Estimates from a network trained on simulations for known or invented materials (not calculations).

Q: What does ML-r2SCAN+rVV10 with HSE06 band edges give for the Mo(111)–ML SnS2 interface (remark: this method failed a lab check)?
A: The electron Schottky barrier is 0.8 eV.

Q: What does ML-r2SCAN+rVV10 with HSE06 band edges give for the NbS2–ML ZrSe2 interface (remark: this method failed a lab check)?
A: The electron Schottky barrier is 1.0 eV.

Q: What does ML-r2SCAN+rVV10 with HSE06 band edges give for the Mo(110)–ML WSSe (S side down) interface (remark: this method failed a lab check)?
A: The electron Schottky barrier is 0.6 eV.

Task: estimate the ML-r2SCAN+rVV10 with HSE06 band edges result for monolayer SnO on Rh(110) (remark: this method failed a lab check).
Answer: electron Schottky barrier 2.1 eV

Task: estimate the ML-r2SCAN+rVV10 with HSE06 band edges result for the Cr(110)–ML TiS3 interface (remark: this method failed a lab check).
Answer: electron Schottky barrier 0.0 eV

Q: What does ML-r2SCAN+rVV10 with HSE06 band edges give for the Re(10-10)–ML BiOCl interface (remark: this method failed a lab check)?
A: The electron Schottky barrier is -0.3 eV.

Task: estimate the ML-r2SCAN+rVV10 with HSE06 band edges result for monolayer BiOCl on PtTe (remark: this method failed a lab check).
Answer: electron Schottky barrier 0.1 eV

Q: What does ML-r2SCAN+rVV10 with HSE06 band edges give for the As(01-12)–ML ZrSe2 interface (remark: this method failed a lab check)?
A: The electron Schottky barrier is 0.2 eV.

Task: estimate the ML-r2SCAN+rVV10 with HSE06 band edges result for the TiC(100)–ML PdS2 interface (remark: this method failed a lab check).
Answer: electron Schottky barrier 0.6 eV

Task: estimate the ML-r2SCAN+rVV10 with HSE06 band edges result for the Hf(0001)–ML BiOI interface (remark: this method failed a lab check).
Answer: electron Schottky barrier -0.7 eV

Task: estimate the ML-r2SCAN+rVV10 with HSE06 band edges result for the TiS2–ML PdSe2 interface (remark: this method failed a lab check).
Answer: electron Schottky barrier 1.8 eV

Q: What does ML-r2SCAN+rVV10 with HSE06 band edges give for the NiSi2(111)–ML PtTe2 interface (remark: this method failed a lab check)?
A: The electron Schottky barrier is 0.8 eV.

Task: estimate the ML-r2SCAN+rVV10 with HSE06 band edges result for monolayer WSi2N4 on ZrC(100) (remark: this method failed a lab check).
Answer: electron Schottky barrier 0.7 eV

Task: estimate the ML-r2SCAN+rVV10 with HSE06 band edges result for the Cu3Au(111)–ML GaSe interface (remark: this method failed a lab check).
Answer: electron Schottky barrier 0.8 eV

Task: estimate the ML-r2SCAN+rVV10 with HSE06 band edges result for the Ag(100)–ML BiOI interface (remark: this method failed a lab check).
Answer: electron Schottky barrier -0.6 eV

Q: What does ML-r2SCAN+rVV10 with HSE06 band edges give for monolayer SnS2 on VTe2 (remark: this method failed a lab check)?
A: The electron Schottky barrier is 0.3 eV.

Task: estimate the ML-r2SCAN+rVV10 with HSE06 band edges result for the RuO2(110)–ML phosphorene interface (remark: this method failed a lab check).
Answer: electron Schottky barrier 0.4 eV

Q: What does ML-r2SCAN+rVV10 with HSE06 band edges give for the ZrC(100)–ML Bi2Se3 interface (remark: this method failed a lab check)?
A: The electron Schottky barrier is -0.8 eV.

Q: What does ML-r2SCAN+rVV10 with HSE06 band edges give for monolayer h-BN on NbN(100) (remark: this method failed a lab check)?
A: The electron Schottky barrier is 1.3 eV.

Task: estimate the ML-r2SCAN+rVV10 with HSE06 band edges result for the ZrSiS–ML MoSSe (Se side down) interface (remark: this method failed a lab check).
Answer: electron Schottky barrier 1.2 eV

Task: estimate the ML-r2SCAN+rVV10 with HSE06 band edges result for monolayer Sb2Te3 on Ag(111) (remark: this method failed a lab check).
Answer: electron Schottky barrier -0.3 eV

Task: estimate the ML-r2SCAN+rVV10 with HSE06 band edges result for monolayer WSSe (S side down) on Ru(0001) (remark: this method failed a lab check).
Answer: electron Schottky barrier 0.7 eV

Task: estimate the ML-r2SCAN+rVV10 with HSE06 band edges result for the Bi(0001)–ML HfSe2 interface (remark: this method failed a lab check).
Answer: electron Schottky barrier 0.2 eV

Q: What does ML-r2SCAN+rVV10 with HSE06 band edges give for the Mg(0001)–ML Bi2Se3 interface (remark: this method failed a lab check)?
A: The electron Schottky barrier is -0.9 eV.